Learned estimates of DFT results (not first-principles results)

Formula; Space group; Method; Characteristic Debye temperature Θ [K]
RhCu6Ag; P4/mmm; ML-DFT (r2SCAN); 329
La2Pd2GeP; P-6m2; ML-DFT (r2SCAN); 262